Q: What does ML-QSGW give for Ag2In3GeTe4 (space group I-42d)?
A: The predicted electronic band gap is 0.21 eV.

Task: estimate the ML-HSE result for Ac2CaO4 (space group Fd-3m).
Answer: predicted electronic band gap 4.48 eV

Task: estimate the ML-HSE result for CsNa2YGe6O15 (space group Imma).
Answer: predicted electronic band gap 4.88 eV

Task: estimate the ML-HSEsol result for TiPtO4 (space group Pna21).
Answer: predicted electronic band gap 2.53 eV

Q: What does ML-HSE give for Li5SbS3I2 (space group Pnnm)?
A: The predicted electronic band gap is 3.51 eV.

Q: What does ML-HSE give for La8SI4N4O3 (space group P1)?
A: The predicted electronic band gap is 2.93 eV.

Task: estimate the ML-HSE result for NaRb3Br4 (space group Pmmn).
Answer: predicted electronic band gap 5.24 eV

Q: What does ML-HSE06+D3 give for Sr2Sb2Te4S (space group P-3m1)?
A: The predicted electronic band gap is 0.76 eV.

Task: estimate the ML-HSE result for Tl4Au6Se5 (space group P-62c).
Answer: predicted electronic band gap 1.56 eV

Q: What does ML-HSE give for Zr2InS3 (space group P-6m2)?
A: The predicted electronic band gap is 0.00 eV.

Q: What does ML-HSE give for Ca2Li3Sr3Na2Sb5 (space group P-1)?
A: The predicted electronic band gap is 1.35 eV.

Q: What does ML-HSE give for Ba2Sb2S5 (space group P21/m)?
A: The predicted electronic band gap is 2.01 eV.

Q: What does ML-HSE give for Ba9La6Ce2Ni2Sb16 (space group I-4m2)?
A: The predicted electronic band gap is 0.32 eV.

Q: What does ML-HSE give for Eu2BN2Cl (space group C2/c)?
A: The predicted electronic band gap is 1.87 eV.

Task: estimate the ML-HSE result for Sr3ScLaO6 (space group R-3c).
Answer: predicted electronic band gap 5.13 eV

Q: What does ML-HSE give for ErS3H3 (space group R-3c) (remark: 4f levels left out)?
A: The predicted electronic band gap is 3.86 eV.

Task: estimate the ML-HSE result for C24H14O4 (space group P-1).
Answer: predicted electronic band gap 2.73 eV

Q: What does ML-G₀W₀@HSE06 with spin-orbit coupling give for URb2CsBr6 (space group P21/c)?
A: The predicted electronic band gap is 4.32 eV.

Task: estimate the ML-HSE result for AlGa3Tb8As12 (space group P1) (remark: 4f levels left out).
Answer: predicted electronic band gap 0.40 eV

Q: What does ML-HSE give for Bi6PaSc2Li3 (space group C2/m)?
A: The predicted electronic band gap is 0.00 eV.

Q: What does ML-DD-RSH-CAM give for vanadium dioxide chloride (space group Cc)?
A: The predicted electronic band gap is 3.67 eV.

Task: estimate the ML-HSE result for BaMg6O17P4 (space group R-3m).
Answer: predicted electronic band gap 6.32 eV

Q: What does an ML model of an optimally tuned hybrid give for Fe4V3AsO16 (space group Imm2)?
A: The predicted electronic band gap is 2.99 eV.

Task: estimate the ML-HSE result for B2CN (space group Pmma).
Answer: predicted electronic band gap 0.00 eV